Values estimated by a neural network for known or invented materials

[ML-r²SCAN+U+rVV10] NiSiO4(131) slab in C2/m: surface energy γ = 1.05 J m-2
[ML-r2SCAN meta-GGA] YMnZnGaO5 in Pnma, neutral O vacancy, O-rich: formation enthalpy = 4.48 eV
[ML-r²SCAN+rVV10] P63/mmc NbSe2(0001) on P-3m1 SrMg2Bi2(0001) (remark: this method failed a lab check): work of separation = 0.73 J m-2
[ML-r2SCAN meta-GGA] BaS2(10-1) slab in C2/c: IP = 4.87 eV
[ML-r2SCAN meta-GGA] a-SiO2/(Rb,Pr)Ox/a-HfO2 (Rb:Pr = 75:25 in the interlayer) (remark: a learned potential made the glass; this method failed a lab check; the HfO2 is largely crystalline): threshold voltage shift ΔVth = -1.784 V
[ML-r²SCAN0] Ca2SrO3 in P1: static k value = 14.0
[ML-r²SCAN+rVV10 with HSE06 band edges] cubic PtAl(100)/tetragonal MgF2(100) contact (remark: this method failed a lab check): electron barrier height = 2.57 eV
[ML-r²SCAN+rVV10] amorphous Sb0.4Ta0.36Sn0.24 (remark: a learned potential made the glass): formation energy = 0.12 eV atom⁻¹